monoclinic Nb₂Zr₆O (No. 12) was studied in ML-r2SCAN meta-GGA, where its B/G ratio equals 2.82.
Within ML-r2SCAN meta-GGA, tetragonal Ni₄MnSc₃ (No. 123) is found to have a B/G ratio of 2.45.